Predictions of a model fitted to DFT for real and hypothetical materials (not calculations)

Ti4Al8C3N9 (R-3m) / ML-r2SCAN meta-GGA / K0: 229 GPa
WCu14Ga (Cmmm) / ML-r2SCAN meta-GGA / K0: 166 GPa
NbO(PO4) (P212121) / ML-r2SCAN meta-GGA / electronic part of the relative permittivity (εel): 3.70
platinum diselenide (0001) surface (P-3m1) / ML-r2SCAN meta-GGA / E_surf: 0.11 J/m²